# A fitted model's guesses for materials that may not exist

When CsRb3B4H16 (P4/m, no. 83) is calculated with ML-r2SCAN with spin–orbit coupling, the valence spin splitting is 0.00 meV. We ran ML-r²SCAN on silver calcium selenide (Ag6CaSe4) (P63mc, no. 186) and found that its electron mass (along c) is 0.128 m_e. When InGaP2 (001) [P-4m2] [zincblende (100)] on SrTe (100) [Fm-3m] is calculated with ML-r2SCAN+rVV10, the interface dipole is 0.95 eV. We ran ML-r²SCAN on yttrium platinum germanide (YPt4Ge12) (Im-3, no. 204) and found that its Debye temperature is 178 K. We ran ML-r²SCAN on intermetallic YbMgAu4Zn2 (R-3m, no. 166) and found that its width of hyperbolic range is 0.000 eV. We ran ML-HSE06 with spin–orbit coupling on In0.375Al0.625P0.9375Sb0.0625/Ge0.875Sn0.125 on GaAs0.9375Sb0.0625(001) and found that its estimated first layer's gap is 1.88 eV. We ran ML-r²SCAN on Ca3ScNi8 (R3m) and found that its permittivity at 633 nm (ε2) is 17.6. We ran ML-r2SCAN+rVV10 on K2LaCl5 (Pnma) and found that its net magnetic moment is 0.000 μB per atom.